Formula & Functional & Remark & n-type Schottky barrier height [eV] \\
\hline
single-layer α-In2Se3 (tetrahedral indium down)/tungsten (100) interface & ML-r2SCAN+rVV10 with HSE06 band edges & this method failed a lab check & 0.40 \\
monolayer MoS2 on Ta(110) & ML-r2SCAN+rVV10 with HSE06 band edges & this method failed a lab check & 0.88 \\
single-layer bismuth oxybromide/arsenic (01-12) interface & ML-r2SCAN+rVV10 with HSE06 band edges & this method failed a lab check & -0.21 \\
monolayer GeS on Nb(110) & ML-r2SCAN+rVV10 with HSE06 band edges & this method failed a lab check & 1.14 \\
monolayer SnS on NiTe2 & ML-r2SCAN+rVV10 with HSE06 band edges & this method failed a lab check & 1.24 \\
single-layer germanium selenide/nickel disilicide (110) interface & ML-r2SCAN+rVV10 with HSE06 band edges & this method failed a lab check & 1.09 \\
monolayer WSSe (S side down) on Hf(0001) & ML-r2SCAN+rVV10 with HSE06 band edges & this method failed a lab check & 0.76 \\
single-layer MoSi2N4/lead (100) interface & ML-r2SCAN+rVV10 with HSE06 band edges & this method failed a lab check & 0.20 \\
single-layer tin monoxide/molybdenum (110) interface & ML-r2SCAN+rVV10 with HSE06 band edges & this method failed a lab check & 1.77 \\
single-layer tungsten disulfide/niobium nitride (100) interface & ML-r2SCAN+rVV10 with HSE06 band edges & this method failed a lab check & 0.24 \\
single-layer tungsten diselenide/niobium nitride (100) interface & ML-r2SCAN+rVV10 with HSE06 band edges & this method failed a lab check & 0.32 \\
monolayer MoTe2 on NbC(100) & ML-r2SCAN+rVV10 with HSE06 band edges & this method failed a lab check & 0.25 \\
single-layer bismuth oxyiodide/indium (001) interface & ML-r2SCAN+rVV10 with HSE06 band edges & this method failed a lab check & -0.42 \\
monolayer BiOI on Pd(100) & ML-r2SCAN+rVV10 with HSE06 band edges & this method failed a lab check & -0.24 \\
single-layer WSi2N4/molybdenum disilicide (110) interface & ML-r2SCAN+rVV10 with HSE06 band edges & this method failed a lab check & 0.83 \\
single-layer bismuth telluride/bismuth (0001) interface & ML-r2SCAN+rVV10 with HSE06 band edges & this method failed a lab check & -0.73 \\
single-layer molybdenum diselenide/zirconium silicon sulfide interface & ML-r2SCAN+rVV10 with HSE06 band edges & this method failed a lab check & 1.06 \\
single-layer tin selenide/palladium ditelluride interface & ML-r2SCAN+rVV10 with HSE06 band edges & this method failed a lab check & 1.09 \\
single-layer bismuth telluride/lead (111) interface & ML-r2SCAN+rVV10 with HSE06 band edges & this method failed a lab check & -0.76 \\
monolayer arsenene on VTe2 & ML-r2SCAN+rVV10 with HSE06 band edges & this method failed a lab check & 1.19 \\
monolayer Bi2Te3 on Co(0001) & ML-r2SCAN+rVV10 with HSE06 band edges & this method failed a lab check & -0.82 \\
monolayer SnO on TiTe2 & ML-r2SCAN+rVV10 with HSE06 band edges & this method failed a lab check & 2.67 \\
monolayer ZrS2 on Nb(110) & ML-r2SCAN+rVV10 with HSE06 band edges & this method failed a lab check & 0.60 \\
single-layer tungsten disulfide/molybdenum (100) interface & ML-r2SCAN+rVV10 with HSE06 band edges & this method failed a lab check & 0.70 \\